Predictions of a model fitted to DFT for materials that may not exist

With ML-r2SCAN+rVV10 with HSE06 band edges, we obtain for orthorhombic FeSe2 (101) deposited on hexagonal WS2 (0001) a valence offset (film less substrate) of -0.2 eV.
Calculations on ZrCr2 deposited on Ge (111) with ML-r2SCAN with HSE06 band edges (remark: this method failed a lab check) yield an electron barrier of 0.4 eV.
With ML-HSE06 + spin-orbit coupling, we obtain for the interface of Ga0.75Al0.25As with Ga0.9375In0.0625As, (001) orientation, at the in-plane lattice constant of GaP (remark: this method failed a lab check) a hole barrier from the first layer into the second of -0.2 eV.
Calculations on SrS2O7 (Pa-3) with ML-HSE06 yield an electronic permittivity of 2.1.
Calculations on the interface of Hg0.5Mg0.5Se0.75Te0.25 with In0.3125Al0.125Ga0.5625Sb, (001) orientation, at the in-plane lattice constant of Zn0.5Cd0.5Te with ML-HSE06 + spin-orbit coupling (remark: this method failed a lab check) yield an electron barrier from the first layer into the second of 0.5 eV.
With ML-HSE06+D3, we obtain for ZnHg2SeS2 (Cmc21) a formation energy of -0.4 eV per atom.
With ML-r2SCAN, we obtain for Sn3Mg13GeTe17 (R3) a formation energy of -0.8 eV per atom.
Calculations on Rb3Se5 (P1) with ML-r2SCAN+rVV10 yield a hole mass of 4 m_e.